Pb3Hf2S7 (No. 62), S(i); ML-DFT-HSE06 (remark: further charges may be stable); transition level above valence band (0/-1) 1.37 eV
C14H9ClN2O2 (No. 4), N(O); ML-r2SCAN+rVV10 with HSE06 band edges (remark: further charges may be stable); transition level above valence band (0/-1) 2.16 eV
MgZn2Se2S (No. 36), N(S); ML-r2SCAN+rVV10 with HSE06 band edges (remark: further charges may be stable); transition level above valence band (0/-1) 0.45 eV
BaZnAsF (No. 129), C(As); ML-DFT-HSE06 (remark: further charges may be stable); transition level above valence band (0/-1) 0.51 eV
WMoS4 (No. 187), Bi(S); ML-r2SCAN+rVV10 with HSE06 band edges (remark: further charges may be stable); transition level above valence band (0/-1) 0.22 eV
FeSO3F (P21), O on F's site; ML-DD-RSH-CAM (remark: further charges may be stable); transition level above valence band (0/-1) 3.00 eV
Ag4HgGe2S7 (No. 9), Li(Hg); ML-DFT-HSE06 (remark: further charges may be stable); transition level above valence band (0/-1) 0.06 eV
PrRhS3 (R-3), N on S's site; ML-DD-RSH-CAM (remark: further charges may be stable; 4f levels left out); transition level above valence band (0/-1) 0.86 eV
CaCo2O4 (Pnma), Te on O's site; ML-DFT-HSE06 (remark: further charges may be stable); transition level above valence band (0/-1) 2.92 eV
CsDyS4 (No. 125), I(S); ML-DD-RSH-CAM (remark: further charges may be stable; 4f levels left out); transition level above valence band (0/-1) 1.25 eV
zinc oxysulphate (No. 11), Li(Zn); ML-DD-RSH-CAM (remark: further charges may be stable); transition level above valence band (0/-1) 2.37 eV
Ag3NbS4 (No. 215), Hf(Nb); ML-r2SCAN+rVV10 with HSE06 band edges (remark: further charges may be stable); transition level above valence band (0/-1) 0.32 eV